# Values estimated by a neural network for materials that may not exist (not first-principles results)

Within ML-DFT-HSE06, Hf2ZrMg4Bi4 (space group Pm) is found to have a predicted band gap of 0.00 eV. Within ML-DFT-r2SCAN, a (001) slab of Ba3Al10Ga5Co4Ni2 (space group Immm) is found to have a work function of 1.78 eV. ML antimonene in contact with Re(0001) was studied in ML-r²SCAN+rVV10 with HSE06 band edges (remark: this method failed a lab check), where its electron barrier equals 0.76 eV. Within ML-DFT-r2SCAN, a (101) slab of ScHf2 (space group I4/mmm) is found to have a work function of 3.61 eV. Within ML-r²SCAN+rVV10 with HSE06 band edges, cubic Co2FeAl(110)/cubic CaO(100) (remark: this method failed a lab check) is found to have an electron barrier of 2.46 eV. Within ML-DFT-HSE06, a Fe substitutional on Ni (FeNi) in TaNi2B7N8 (space group Aea2) (remark: further charges may be stable) is found to have a transition level above valence band (0/-1) of 1.71 eV. Within ML-r²SCAN+rVV10 with HSE06 band edges, monolayer WSSe (Se side down) on ZrSiS (remark: this method failed a lab check) is found to have an electron barrier of 1.56 eV. Ta2O5–SrO–Y2O3 glass (65.5 mol% Ta2O5, 31.9 mol% SrO, 2.5 mol% Y2O3) was studied in ML-r²SCAN+rVV10 (remark: a learned potential made the glass), where its formation energy equals -3.15 eV/atom.